formula	symmetry	case	method	remark	result
ScNi$_2$Al$_2$	P4/nmm, tetragonal	-	ML-r²SCAN	-	plasma frequency 4.65 eV
amorphous Ni59B41 oxide	-	-	ML-r²SCAN	a learned potential made the glass	static dielectric constant 8.2
LaIrGe$_2$	Cmcm, orthorhombic	-	ML-r²SCAN	-	formation energy -0.90 eV per atom
K$_2$MgMnBr$_2$Cl$_{12}$	P2$_1$, monoclinic	-	ML-r²SCAN+U+rVV10	-	hole mass 8.9 m_e
La3Pd3Au2	C2/c	-	ML-r²SCAN	-	plasma frequency 2.67 eV
Sc$_4$ON	P2/m, monoclinic	-	ML-r²SCAN	-	shear modulus 60 GPa
AlGaAs (Al content 31.25%)/SiGe (Ge content 96.875%) heterojunction grown on InP(001)	-	-	ML-HSE06 + SOC	this method failed a lab check	hole barrier from the first layer into the second -0.67 eV
La$_{0.5}$Y$_{0.5}$Al$_{0.5}$Sc$_{0.5}$O$_3$/Ba$_{0.5}$Ca$_{0.5}$Sn$_{0.25}$Ge$_{0.75}$O$_3$ heterojunction grown on Ba$_{0.5}$Ca$_{0.5}$TiO$_3$(001)	-	-	an ML model of a dielectric-dependent hybrid + SOC	this method failed a lab check	electron barrier from the first layer into the second -3.95 eV
(001)-oriented NbP$_2$S$_8$ surface	P-4n2, tetragonal	from the bulk band edges	ML-r²SCAN	-	ionization energy 5.72 eV
amorphous AlSiBaBO$_x$N$_y$ (Al:Si:Ba:B = 45:25:17:13, O:N = 28:72)	-	-	ML-r²SCAN+rVV10	a learned potential made the glass	formation energy -1.74 eV/atom
As$_{19}$H$_{13}$IO	P-1, triclinic	-	ML-HSE	-	estimated band gap 1.64 eV
Cd(0001) deposited on CrB-structured VB(111)	-	-	ML-r²SCAN+rVV10	this method failed a lab check	work of separation 1.92 J/m²
CdSe	P63mc	interstitial Se	ML-HSE	further charges may be stable	transition level above valence band (+1/0) 0.38 eV
(100)-oriented ZnFe$_4$CuO$_8$ surface	Pbca, orthorhombic	from the bulk band edges	ML-r²SCAN	-	ionization energy 5.86 eV
Cs$_2$La$_7$Gd$_3$Nb$_2$O$_{16}$	R-3m, rhombohedral	-	ML-r²SCAN+rVV10	-	formation energy -3.15 eV per atom
amorphous Nb$_{0.62}$Si$_{0.33}$Hf$_{0.05}$O$_{2.31}$	-	-	ML-r²SCAN	a learned potential made the glass	static dielectric constant 12.9
(105)-oriented BaNi$_2$P$_2$ surface	I4/mmm, tetragonal	-	ML-r²SCAN	-	surface energy 0.78 J/m²
(110)-oriented Li$_2$SrAs$_4$ surface	C2/c, monoclinic	-	ML-r²SCAN	-	adsorption energy of OOH by r2SCAN 2.54 eV
amorphous Fe51B28P10Zr11	-	-	ML-r²SCAN	a learned potential made the glass; the modulus is about 15% above a fully relaxed glass's	Young's modulus 178 GPa
La$_2$W$_3$O$_{12}$ (lanthanum(III) tungstate)	C2/c, monoclinic	-	ML-r²SCAN	-	electronic permittivity by r2SCAN 3.68
Zn$_4$Te$_3$S	R3m, rhombohedral	-	ML-r²SCAN	-	mean linear thermal expansion at 300 K 8.7 ppm/K
W$_6$CoMg$_2$	P-62m, hexagonal	-	ML-r²SCAN	-	estimated band gap 0.00 eV
IrPdZnSn	I-4m2, tetragonal	-	ML-r²SCAN	-	bulk modulus 184 GPa
Bi$_4$W$_3$O$_{15}$	P2$_1$3, cubic	-	ML-r²SCAN	-	estimated band gap 3.82 eV